Estimates, from a fitted model

# ML-estimated band gap [eV]; ML-estimated highest Raman-active frequency [wavenumbers]; ML-estimated volume per atom [Å³]; ML-estimated point of fusion [K]; ML-estimated θ_D [K]
Fe3Ag3Sb2WO12, 1.91, 781, 12.4, 1284, 340
tetragonal Mn₁₂Ge₁₇(B₄O₂₉)₂ (P-4), 3.86, 1113, 11.1, 1443, 510
Ca₂YPO₆, 6.33, 978, 12.5, 2127, 560
KYGeSe4, 2.24, 299, 28, 1159, 190
K₅ReS₆, 1.79, 451, 28, 936, 200
Bi₀.₄₉Ga₁.₅₁Te₃, 0.76, 228, 32, 958, 180
ZrIn₂S₅, 1.66, 374, 21, 1423, 280
strontium orthogermanate (Sr₂GeO₄), 5.08, 793, 15.0, 2056, 400
ZnP4, 1.12, 482, 18.6, 1089, 400
Ba₉Sb₄Se₁₅, 1.84, 212, 33, 1387, 180
TiSiTe₀.₈₈Ru₁.₁₂, 0.38, 402, 17.2, 1721, 320
LaFeS₃, 0.58, 361, 21, 1517, 290
P₀.₆Cu₀.₄, 1.20, 450, 16.0, 1018, 380
Bi₀.₃₇Sb₁.₆₃Te₃, 0.18, 160, 32, 858, 170
CuBr₁.₆Cl₀.₄, 1.69, 321, 25, 546, 140
Ga₀.₉₉In₀.₀₁P, 2.26, 375, 20, 1640, 440
MnSnN₂, 1.32, 632, 12.1, 1633, 480
FeAgSe₁.₂S₀.₈, 0.49, 342, 22, 1015, 200
Ga₇As₄P₃, 1.94, 364, 22, 1448, 380
MgSe₀.₇₇Te₀.₂₃, 3.48, 311, 27, 1582, 240
Na₀.₉K₀.₁F, 10.74, 298, 13.2, 1143, 460
AgAl₀.₉Ga₀.₁Te₂, 2.10, 322, 30, 1092, 180
BaAlFO₂, 6.70, 668, 13.7, 1829, 450
Sr2Y6Ni2O13, 2.94, 750, 13.0, 2316, 440
K0.06Rb1.94Se5, 1.64, 257, 32, 652, 150
Cs₂AgBi₀.₂₆Gd₀.₇₄Br₆, 2.91, 189, 36, 907, 130
FeCr₁.₂₅La₀.₇₅O₄, 1.85, 708, 11.1, 1959, 480
Al₀.₁₁In₀.₈₉Sb, 0.41, 286, 34, 830, 210
NiAsSe₂.₂₅O₀.₇₅, 1.13, 551, 20, 798, 210
K₂Y₂S₇, 2.67, 437, 25, 1192, 280
As₃IO₄, 3.03, 766, 19.1, 715, 220
Zr1.86Ag0.94Na0.06O4, 3.94, 730, 12.9, 1854, 390